The (001) surface of SrCaAl2Ga2 (space group P4/nmm) was studied in ML-RPBE, where its adsorption energy of H by RPBE equals 0.0 eV. the YInTe₃ (010) surface (space group No. 36) was studied in ML-r²SCAN, where its adsorption energy of CO by r2SCAN equals -0.2 eV. Within ML-BEEF-vdW, on RPBE's structures, the (10-11) surface of BaZnSi (space group P-6m2) is found to have an adsorption energy of H by BEEF-vdW of -0.5 eV. the VMnB₃ (001) surface (space group No. 63) was studied in ML-RPBE, where its adsorption energy of H by RPBE equals -0.5 eV. the Pt₃SnYSe₂ (001) surface (space group No. 12) was studied in ML-RPBE, where its adsorption energy of OH by RPBE equals 0.2 eV. Within an ML model of the study of adsorption in HSE06 (starting from r²SCAN's structures), the Pr₂Ni₁₂Ge₇ (21-31) surface (space group No. 174) is found to have an adsorption energy of H by HSE06 of -0.9 eV. the LiNb₁₅N₁₆ (113) surface (space group No. 42) was studied in ML-RPBE, where its adsorption energy of N by RPBE equals -1.1 eV. Within ML-RPBE, the ordered Cu₂Ge₀.₂₅Si₀.₇₅O₄ (150) surface (space group No. 21) is found to have an adsorption energy of C by RPBE of 3.5 eV. the Mg₇Pt₉ (102) surface (space group No. 123) was studied in an ML model of the study of adsorption in HSE06+D4 (starting from r²SCAN's structures), where its adsorption energy of O by HSE06+D4 equals -0.1 eV. Within ML-r²SCAN, the Ga₉Ge₂SiBiAs₅ (100) surface (space group No. 5) is found to have an adsorption energy of OH by r2SCAN of -0.4 eV. Within an ML model of the study of adsorption in HSE06+D4 (starting from r²SCAN's structures), the RbSb (011) surface (space group No. 19) is found to have an adsorption energy of H by HSE06+D4 of 0.4 eV. Within an ML model of the study of adsorption in HSE06 (starting from r²SCAN+rVV10's structures), the Al₄Cu₃₁Ge (113) surface (space group No. 2) is found to have an adsorption energy of O by HSE06 of -0.1 eV. Within ML-RPBE, the (210) surface of NbVMoFe (space group F-43m) is found to have an adsorption energy of COOH by RPBE of -1.8 eV. Within an ML model of the study of adsorption in HSE06+D4 (starting from r²SCAN's structures), the TiRuBeSn (331) surface (space group No. 216) is found to have an adsorption energy of CO by HSE06+D4 of -2.4 eV. Within ML-r²SCAN, the CsIn₂Se₃ (01-12) surface (space group No. 164) is found to have an adsorption energy of F by r2SCAN of -0.2 eV. Within an ML model of the study of adsorption in HSE06+D4 (starting from r²SCAN's structures), the (10-12) surface of YCoO2 (space group P63/mmc) is found to have an adsorption energy of N by HSE06+D4 of 0.0 eV. the Li₃SrP₂ (131) surface (space group No. 12) was studied in an ML model of the study of adsorption in HSE06+D4 (starting from r²SCAN's structures), where its adsorption energy of H by HSE06+D4 equals -0.5 eV. the CsLa₂AgSe₄ (01-18) surface (space group No. 160) was studied in ML-RPBE, where its adsorption energy of N by RPBE equals 1.7 eV. The (201) surface of Ca4Sb2Se (space group Cmmm) was studied in an ML model of the study of adsorption in HSE06 (starting from r²SCAN's structures), where its adsorption energy of CO by HSE06 equals -0.5 eV. Within ML-r²SCAN, the Si₂BaO (10-14) surface (space group No. 166) is found to have an adsorption energy of CH3 by r2SCAN of 0.1 eV. Within ML-BEEF-vdW, on RPBE's structures, the (11-20) surface of Mn6FeAl2 (space group P-62m) is found to have an adsorption energy of H by BEEF-vdW of -0.6 eV. the Fe₆ReF₁₂ (10-14) surface (space group No. 148) was studied in ML-RPBE, where its adsorption energy of H by RPBE equals -0.3 eV. the GaSb (20-21) surface (space group No. 194) was studied in ML-BEEF-vdW, on RPBE's structures, where its adsorption energy of Cl by BEEF-vdW equals -0.7 eV. the YTi₄N₅ (10-10) surface (space group No. 143) was studied in an ML model of the study of adsorption in HSE06 (starting from r²SCAN's structures), where its adsorption energy of H by HSE06 equals -0.9 eV. the Sc₃ZrSn₂ (112) surface (space group No. 115) was studied in ML-RPBE, where its adsorption energy of C by RPBE equals 1.1 eV. Within ML-RPBE, the (01-15) surface of Pd2Y2Ni15 (space group R-3m) is found to have an adsorption energy of CH3 by RPBE of 0.4 eV. Within an ML model of the study of adsorption in HSE06+D4 (starting from r²SCAN's structures), the (100) surface of ScZr3As4 (space group Pm-3m) is found to have an adsorption energy of S by HSE06+D4 of -1.0 eV. Within ML-RPBE, the (10-10) surface of Ca6PdBi2 (space group P-62m) is found to have an adsorption energy of N by RPBE of -1.0 eV. Within ML-RPBE, the MgHf₂N₃ (010) surface (space group No. 62) is found to have an adsorption energy of CO by RPBE of -0.6 eV. The (10-14) surface of Ca4Zr3Ni12AgB4 (space group P6/mmm) was studied in an ML model of the study of adsorption in HSE06+D4 (starting from r²SCAN's structures), where its adsorption energy of Cl by HSE06+D4 equals -2.8 eV. Within ML-RPBE, the PrNi₂As₂ (103) surface (space group No. 139) is found to have an adsorption energy of CO by RPBE of -0.9 eV. Within ML-r²SCAN, the Hf₂TiC₃ (001) surface (space group No. 139) is found to have an adsorption energy of OH by r2SCAN of -0.1 eV.